formula	space group	method	stiffness matrix element C44 [GPa]
Bi₁₁O₂₄V	P1	ML-r2SCAN+U	40